Compound; Space group; Theory; 450 nm reflectance [%]
tetragonal YMg2Al2; No. 139; ML-r²SCAN; 55.9
orthorhombic ScZn6Ga; No. 38; ML-r²SCAN; 67.5
tetragonal Zr2Pd3Sn4; No. 139; ML-r²SCAN; 50.8
tetragonal Zr5GeBi2; No. 123; ML-r²SCAN; 44.7
Y3Al3In16Sn3C2; I4/mmm; ML-r²SCAN; 72.1
tetragonal SrMgAs; No. 109; ML-r²SCAN; 34.7
tetragonal La8Ti2Sn4IrPt6; No. 139; ML-r²SCAN; 44.0
In9AgGa2; P4/mmm; ML-r²SCAN; 89.9
VMn5Co6; Cmmm; ML-r²SCAN; 57.3
Ba5La3Se8; R-3m; ML-r²SCAN+rVV10; 11.7
tetragonal MnTa2Ru3; No. 123; ML-r²SCAN; 55.7
FeIr4Al5; P4/mmm; ML-r²SCAN; 40.7
Pa14ZnC; Amm2; ML-r²SCAN; 67.4
orthorhombic La2ZnIrGe4; No. 38; ML-r²SCAN; 47.7
tetragonal Zr4Ta3ReN4; No. 123; ML-r²SCAN; 45.0
HfTi4Te2C; P3m1; ML-r²SCAN; 43.8
LaGa2AlN; P4/mmm; ML-r²SCAN; 56.1
rhombohedral Mn2Cu2Ge3; No. 146; ML-r²SCAN; 55.5
rhombohedral Y8BrAs3S3; No. 166; ML-r²SCAN; 25.9
orthorhombic SrAgAl4; No. 63; ML-r²SCAN; 68.0
cubic Ca12Ni5Pt12Rh12; No. 217; ML-r²SCAN; 55.4
La2Ag4InGa3; P-4m2; ML-r²SCAN; 45.9
trigonal Y2NiPd3Al2; No. 156; ML-r²SCAN; 42.8
trigonal NbIr3Au2; No. 164; ML-r²SCAN; 60.3
LaAu2; R-3m; ML-r²SCAN; 39.1
tetragonal Ag2Sn; No. 139; ML-r²SCAN; 66.2
hexagonal Al3Ru2PtSn3; No. 189; ML-r²SCAN; 45.4
hexagonal SrHf2Ge4Os2Ru; No. 187; ML-r²SCAN+rVV10; 43.8
cubic Os2CrSn; No. 225; ML-r²SCAN; 56.0
hexagonal Ti7Fe21Mo3W; No. 176; ML-r²SCAN; 55.8
tetragonal NdPdBi2; No. 129; ML-r²SCAN; 48.6
cubic WIr3; No. 221; ML-r²SCAN; 64.9